A machine-learned model estimated all of the following values to approximate the stated functional; they are not calculations or measurements. Some random noise has been added.

For the Sc interstitial located at the SiGe(001)/MoIr (relaxed from COD 1523679) boundary (remark: an idealized interface), the estimated r2SCAN interfacial segregation energy (energy at the preferred interface site, taking the semiconductor interior as zero) is about -3.5 eV.
System: the Cu interstitial at an interface site in the PdTe/SiGe(001) stack (remark: an idealized interface); functional: estimated r2SCAN; bulk-to-interface transfer energy (dopant energy at the best interface site minus that in the semiconductor): -1.7 eV.
The estimated r2SCAN result for the relaxed work of separation (impurity left on the energetically preferred surface) of a layer of Na(110) on a substrate of Ru-ended RuSi(111) (caesium chloride structure) with Cl at an areal density of 2.7 nm^-2 sandwiched between them (remark: not checked against measurements) is 1.2 J/m².
The table lists the estimated r2SCAN segregation energy (minimum dopant energy over interface sites minus its energy within the semiconductor) for interstitial Mn at the buried interface of amorphous Ti0.8B0.2O1.63N0.18-covered SiGe(001) (remark: an idealized interface; a learned potential made the glass) as 0.3 eV.
If estimated r2SCAN is used for substitutional Se on the Si site at the buried interface of Ni2Si-covered SiGe(001) (remark: an idealized interface), the resulting energy of segregation (dopant at the optimal interface site minus dopant in the semiconductor) is -2.4 eV.
The entry for a vacancy left by a missing O atom paired with Br on the O sublattice at nearest-neighbour distance in TiO2 (I41/amd) records the estimated HSE06 neutral-state binding energy as 0.5 eV.
With exchange and correlation described by estimated r2SCAN+rVV10, the relaxed film-substrate work of separation for the interface between NiAl(110) and molybdenum disilicide-type MoSi2(001) containing S at 0.20 monolayer coverage (remark: this method has passed no lab check, and failed one on pairs that react) is about 1.4 J/m2.
In this work, the relaxed adhesion energy (work per area to split the interface, minimized over which surface keeps the impurity) for the TiAl(101)/delafossite-type PtCoO2(01-12) interface after the addition of 1.0e15 atoms/cm² of H (remark: this method has passed no lab check, and failed one on pairs that react) at the estimated r2SCAN+rVV10 level is about 2.5 J/m².
In estimated HSE06, the defect-defect binding energy associated with a pair of adjacent defects in WSe2 (P63/mmc) comprising the Ta_i defect and the H_i defect (remark: all defects neutral) is about 2.7 eV.
For one Zn atom in place of a host W atom in the first coordination shell of Ca occupying one W site in monolayer WSe2, the pairing energy (isolated neutral defects minus neutral pair, positive if bound) at the estimated HSE06 level of theory is 0.8 eV.
The estimated r2SCAN number for the segregation energy per dopant atom of Sn occupying one Si site at the interface of Si(001) with an overlayer of amorphous HfTiO4 (remark: an idealized interface; a learned potential made the glass) is -0.1 eV.
The entry for B on the Si sublattice in the interfacial region of GdSi2/Si(110) (remark: an idealized interface) records the estimated r2SCAN interface segregation energy (referenced to the dopant inside the semiconductor, negative if the best interface site attracts it) as -1.0 eV.
For reference, the estimated r2SCAN+rVV10 separation energy per unit area (after relaxation, impurity kept on the side that minimizes the energy) for an overlayer of In(101) on β-YF3-type YF3(111) with H at a coverage of 1.08 ML at the buried interface (remark: this method failed a lab check: a work of adhesion's change between two substrates) is 0.5 J/m².
The estimated r2SCAN+rVV10 value of the impurity-modified work of separation for an interface holding C at 5.0 atoms per nm² between Cu(111) and rock salt-type CaO(001) (remark: this method failed a lab check: a work of adhesion's change between two substrates) is 0.9 J/m2.
For a system consisting of tetragonal SrTiO3 containing the Cr-on-Sr substitution and one F atom in an interstitial position as nearest neighbours, the estimated HSE06 pair stabilization energy (energy saved by combining two neutral defects into a neutral complex) is about 4.7 eV.
